At the ML-DFT (r2SCAN) level, CsCaBi (space group No. 186) shows an ε_elec from r2SCAN of 6.8.